Estimated by a model fitted to DFT

{"formula": "orthorhombic CsCuO (100)/orthorhombic barium bromide (100) interface", "xc": "estimated r2SCAN+rVV10", "interface separation energy [J m⁻²]": 0.42}
{"formula": "tetragonal dititanium nitride (110)/cubic Sr3SnO (100) interface", "xc": "estimated r2SCAN+rVV10", "interface separation energy [J m⁻²]": 2.02}
{"formula": "Pm-3m NiAl(110) on C2/m CuAl(10-1)", "xc": "estimated r2SCAN+rVV10", "interface separation energy [J m⁻²]": 2.8}
{"formula": "antifluorite potassium telluride (111)/rhombohedral MgB9N (0001) interface", "xc": "estimated r2SCAN+rVV10", "interface separation energy [J m⁻²]": 0.74}
{"formula": "hexagonal cobalt (0001)/hexagonal tungsten carbide (10-11) interface", "xc": "estimated r2SCAN+rVV10", "interface separation energy [J m⁻²]": 4.57}
{"formula": "α-Ti3AlC2 (0001)/tetragonal zinc thiogallate (100) interface", "xc": "estimated r2SCAN+rVV10", "remark": "this method failed a lab check: work of separation", "interface separation energy [J m⁻²]": 2.66}
{"formula": "orthorhombic SrN6 (001)/trigonal magnesium iodide (0001) interface", "xc": "estimated r2SCAN+rVV10", "interface separation energy [J m⁻²]": 0.14}
{"formula": "hcp thallium (10-11)/tetragonal barium peroxide (110) interface", "xc": "estimated r2SCAN+rVV10", "remark": "this method failed a lab check: work of separation", "interface separation energy [J m⁻²]": 0.43}
{"formula": "I4/mcm W5Si3(110) on Pm-3m CuAu3(111)", "xc": "estimated r2SCAN+rVV10", "interface separation energy [J m⁻²]": 3.35}
{"formula": "hexagonal sodium phosphide (0001)/trigonal BaMg2Bi2 (0001) interface", "xc": "estimated r2SCAN+rVV10", "interface separation energy [J m⁻²]": 1.27}
{"formula": "rhombohedral LiPb (11-20)/rhombohedral MgAl2Se4 (0001) interface", "xc": "estimated r2SCAN+rVV10", "remark": "this method failed a lab check: work of separation", "interface separation energy [J m⁻²]": 0.31}
{"formula": "rhombohedral LiPb (10-11)/cubic SrMg (100) interface", "xc": "estimated r2SCAN+rVV10", "interface separation energy [J m⁻²]": 1.36}
{"formula": "hexagonal titanium diboride (10-12)/cubic lead selenide (100) interface", "xc": "estimated r2SCAN+rVV10", "remark": "this method failed a lab check: work of separation", "interface separation energy [J m⁻²]": 2.3}
{"formula": "CsCl-type NdHg (100)/orthorhombic molybdenum diphosphide (111) interface", "xc": "estimated r2SCAN+rVV10", "interface separation energy [J m⁻²]": 2.69}
{"formula": "Pm-3m ZrRu(110) on Pnnm CuSe2(101)", "xc": "estimated r2SCAN+rVV10", "interface separation energy [J m⁻²]": 3.11}
{"formula": "Cmcm YGe3(010) on Pm-3m Ca3SnO(110)", "xc": "estimated r2SCAN+rVV10", "remark": "this method failed a lab check: work of separation", "interface separation energy [J m⁻²]": 1.32}
{"formula": "C2/c Ta6S(100) on Fm-3m NiSi2(110)", "xc": "estimated r2SCAN+rVV10", "interface separation energy [J m⁻²]": 3.05}
{"formula": "tetragonal Zr9S2 (001)/cubic Nb3Al2C (100) interface", "xc": "estimated r2SCAN+rVV10", "interface separation energy [J m⁻²]": 4.11}
{"formula": "hexagonal Sc5Ge3 (0001)/fcc platinum (110) interface", "xc": "estimated r2SCAN+rVV10", "interface separation energy [J m⁻²]": 5.67}
{"formula": "P-6m2 WC(11-20) on I-42m Zr3GeO8(101)", "xc": "estimated r2SCAN+rVV10", "remark": "this method failed a lab check: work of separation", "interface separation energy [J m⁻²]": 2.43}
{"formula": "Sb(0001) on GaN(10−10) (wurtzite structure)", "xc": "estimated r2SCAN+rVV10", "remark": "this method failed its lab check", "work of interfacial separation per unit area [J m⁻²]": 0.58}
{"formula": "tetragonal Zr3Si (110)/C15 HfMo2 (110) interface", "xc": "estimated r2SCAN+rVV10", "interface separation energy [J m⁻²]": 4.55}
{"formula": "L12 HfIr3 (111)/hexagonal beryllium (0001) interface", "xc": "estimated r2SCAN+rVV10", "interface separation energy [J m⁻²]": 4.72}
{"formula": "Cmce Ga(111) on R-3m NaInSe2(10-14)", "xc": "estimated r2SCAN+rVV10", "remark": "this method failed a lab check: work of separation", "interface separation energy [J m⁻²]": 0.73}
{"formula": "R-3m Bi(0001) on R-3 In6WO12(0001)", "xc": "estimated r2SCAN+rVV10", "remark": "this method failed a lab check: work of separation", "interface separation energy [J m⁻²]": 0.47}
{"formula": "orthorhombic iridium monosilicide (010)/trigonal titanium diselenide (0001) interface", "xc": "estimated r2SCAN+rVV10", "interface separation energy [J m⁻²]": 1.11}
{"formula": "orthorhombic potassium niobate (010)/orthorhombic ZrGeTe4 (010) interface", "xc": "estimated r2SCAN+rVV10", "interface separation energy [J m⁻²]": 0.37}
{"formula": "Pm-3m ScF3(110) on Fm-3m NaBr(110)", "xc": "estimated r2SCAN+rVV10", "interface separation energy [J m⁻²]": 0.79}
{"formula": "Fd-3m NdMg2(111) on Pnnm FeAs2(001)", "xc": "estimated r2SCAN+rVV10", "remark": "this method failed a lab check: work of separation", "interface separation energy [J m⁻²]": 3.02}
{"formula": "I-42m Cu2CdSiTe4(001) on I-42d AgGaSe2(101)", "xc": "estimated r2SCAN+rVV10", "interface separation energy [J m⁻²]": 0.44}
{"formula": "Pmmn CuTe(001) on R-3m RbTbSe2(10-14)", "xc": "estimated r2SCAN+rVV10", "remark": "this method failed a lab check: work of separation", "interface separation energy [J m⁻²]": 0.31}
{"formula": "hexagonal tantalum disilicide (10-10)/tetragonal yttrium disilicide (001) interface", "xc": "estimated r2SCAN+rVV10", "interface separation energy [J m⁻²]": 2.81}